# Learned estimates of DFT results for real and hypothetical materials

1. Zn2Cr3O8 (P-1): ML-r²SCAN+U hole mass 2.95 m_0
2. Sm2Ti2O5S2 (I4/mmm): ML-r2SCAN G 67 GPa